Surrogate-model predictions

With estimated HSE06, we obtain for the 1NN complex of Ga substituting for B with N on the B sublattice in bulk hexagonal BN an association energy for Ga_B(-1) + N_B(0) → Ga_B–N_B(-1) of 1.16 eV.
Calculations on the nearest-neighbour configuration of Nb on the Hf sublattice and a single Nb atom replacing Hf in monoclinic HfO2 with ML-estimated HSE06 yield a binding energy (positive if they attract) (Nb_Hf(0) + Nb_Hf(+1) → Nb_Hf–Nb_Hf(+1)) of 0.11 eV.
Calculations on a complex of a single Ag atom replacing Si and a single Be interstitial at nearest-neighbour separation in Si-I with estimated HSE06 yield a charge-conserving binding energy for Ag_Si(0) + Be_i(0) → Ag_Si–Be_i(0) of 1.58 eV.
Calculations on the Sr-on-Mo substitution adjacent to W at a site normally held by Mo in 2H-MoS2 in P63/mmc with ML-predicted HSE06 (remark: shallow levels aren't counted) yield a transition level for 0/-1 relative to the VBM of 0.33 eV.